Machine-learning estimates, not calculations

Within estimated r2SCAN+rVV10, PtSe2 (0001) [P-3m1] covered by Cu2SnTe3 (101) [Imm2] is found to have an interfacial work of separation of 0.46 J m⁻². Within estimated r2SCAN+rVV10, ZrTe2 (0001) [P-3m1] covered by Ag (110) [Fm-3m] is found to have an interfacial work of separation of 0.92 J m⁻². I4/mmm TiH2(101) on I4/mcm Zr2Si(101) was studied in estimated r2SCAN+rVV10, where its interfacial work of separation equals 2.25 J m⁻². Within estimated r2SCAN+rVV10, Y (0001)/TiSi (001) (remark: this method has passed no lab check, and failed one on pairs that react) is found to have an interfacial work of separation of 2.77 J m⁻². VNi3 (112) [I4/mmm] covered by CoGa (110) [Pm-3m] was studied in estimated r2SCAN+rVV10, where its interfacial work of separation equals 4.33 J m⁻². Within estimated r2SCAN+rVV10, P63/mmc Co(0001) on P63/mmc WB2(0001) is found to have an interfacial work of separation of 5.36 J m⁻². Within estimated r2SCAN+rVV10, Nb2B3 (010) [Cmcm] covered by SiTe2 (10-10) [P-3m1] is found to have an interfacial work of separation of 2.86 J m⁻². Within estimated r2SCAN+rVV10, TaAs2 (20-1) [C2/m] covered by NbGe2 (10-10) [P6222] is found to have an interfacial work of separation of 2.23 J m⁻².